At the ML-DD-RSH-CAM level, a La atom occupying a Ba lattice site (La_{Ba}) in BaNbSbO6 (space group P-31c, #163) (remark: further charges may be stable) shows an E(1+/0) - E_VBM of 4.98 eV.